Estimates for ideal, clean interfaces

Pca21 ZrO2(100) on Fm-3m Ar(100); estimated r²SCAN+rVV10; work of interfacial separation 0.22 J m-2
film of Pnma HfSi(001) on P42/mnm SnO2(100); estimated r²SCAN+rVV10 (remark: this method failed a lab check: work of separation); work of interfacial separation 2.4 J m-2
film of Pnnm CrB4(101) on I-42d CuBSe2(101); estimated r²SCAN+rVV10 (remark: this method failed a lab check: work of separation); work of interfacial separation 1.76 J m-2
film of Fd-3m ZrMo2(110) on R-3m RbLaO2(10-14); estimated r²SCAN+rVV10 (remark: this method failed a lab check: work of separation); work of interfacial separation 1.31 J m-2
Pm-3m HoTl(111) on Pmc21 AlGaN2(110) [wurtzite (10-10)]; estimated r²SCAN+rVV10 (remark: this method failed a lab check: work of separation); work of interfacial separation 2.2 J m-2
film of Pm-3m HoHg(100) on Fd-3m Bi2Ru2O7(111); estimated r²SCAN+rVV10; work of interfacial separation 4.99 J m-2
film of P63mc InN(11-20) on R-3 MgPSe3(0001); estimated r²SCAN+rVV10; work of interfacial separation 0.38 J m-2
Pm-3m NiAl(110) on Pm-3m SrTl(110); estimated r²SCAN+rVV10; work of interfacial separation 1.85 J m-2
film of P63/mmc Hf(10-11) on I41/amd Mo2N(001); estimated r²SCAN+rVV10; work of interfacial separation 4.53 J m-2
film of Fddd BaAu2P4(011) on R-3m B(10-11); estimated r²SCAN+rVV10; work of interfacial separation 2.01 J m-2
film of Fm-3m HgPo(100) on P42/nmc ZrO2(100); estimated r²SCAN+rVV10 (remark: this method failed a lab check: work of separation); work of interfacial separation 0.54 J m-2
film of F-43m GaSb(110) on P-43m Cu3VS4(110); estimated r²SCAN+rVV10; work of interfacial separation 0.73 J m-2
film of I4/mcm Fe2B(211) on P3121 GeO2(10-10); estimated r²SCAN+rVV10 (remark: this method failed a lab check: work of separation); work of interfacial separation 2.65 J m-2
I41md TaAs(001) on P4/mmm FePt(001); estimated r²SCAN+rVV10; work of interfacial separation 4.92 J m-2
film of I4/mmm In(101) on R-3m RbLuO2(10-14); estimated r²SCAN+rVV10 (remark: this method failed a lab check: work of separation); work of interfacial separation 0.61 J m-2
film of I4/mmm Sr4As2O(001) on Pbam Pb3O4(100); estimated r²SCAN+rVV10; work of interfacial separation 1.15 J m-2
Pm-3m LuMg(110) on F-43m ZnS(110); estimated r²SCAN+rVV10 (remark: this method failed a lab check: work of separation); work of interfacial separation 2.13 J m-2
film of Fm-3m Co2FeAl(110) on Pm-3m ScF3(110); estimated r²SCAN+rVV10 (remark: this method failed a lab check: work of separation); work of interfacial separation 0.66 J m-2
film of Pm-3n V3Sn(100) on Fm-3m ZrN(100); estimated r²SCAN+rVV10; work of interfacial separation 3.04 J m-2
film of P42/mnm IrO2(110) on I4/m Ta4N5(001); estimated r²SCAN+rVV10; work of interfacial separation 3.75 J m-2
film of Fm-3m HoS(100) on I-42d CuInS2(110); estimated r²SCAN+rVV10 (remark: this method failed a lab check: work of separation); work of interfacial separation 1.18 J m-2
film of Im-3m Na(110) on F-43m GaP(100); estimated r²SCAN+rVV10 (remark: this method failed a lab check: work of separation); work of interfacial separation 1.47 J m-2
P63/mmc YSF(10-10) on R-3m Sr2NBr(10-14); estimated r²SCAN+rVV10; work of interfacial separation 0.52 J m-2
R-3m RbYS2(11-20) on I4/mmm Li2CN2(101); estimated r²SCAN+rVV10; work of interfacial separation 0.55 J m-2
P63/mcm Hf5Ge3(10-10) on Cmc21 SrBi2Ta2O9(100); estimated r²SCAN+rVV10 (remark: this method failed a lab check: work of separation); work of interfacial separation 4.07 J m-2
film of Fd-3m PrPt2(111) on P-6m2 MoC(10-10); estimated r²SCAN+rVV10; work of interfacial separation 3.77 J m-2
V(110) on a LaB6(111) substrate; estimated r²SCAN+rVV10 (remark: this method has passed no lab check, and failed one on pairs that react); work of separation (WoS) 3.64 J m-2
film of Fd-3m MgIn2S4(100) on Fd-3m MgSc2S4(100); estimated r²SCAN+rVV10; work of interfacial separation 1.85 J m-2
film of Pm-3m FeNi3(100) on I4/mcm Co2B(211); estimated r²SCAN+rVV10; work of interfacial separation 4.6 J m-2
film of R-3m Bi2Te3(0001) on P21/m ZrSe3(001); estimated r²SCAN+rVV10; work of interfacial separation 0.29 J m-2
film of P-3m1 Ti2O(0001) on Fddd RuGa2(001); estimated r²SCAN+rVV10 (remark: this method failed a lab check: work of separation); work of interfacial separation 4.36 J m-2
film of P63/mmc Ta2GaC(0001) on R-3c RhF3(0001); estimated r²SCAN+rVV10 (remark: this method failed a lab check: work of separation); work of interfacial separation 5.04 J m-2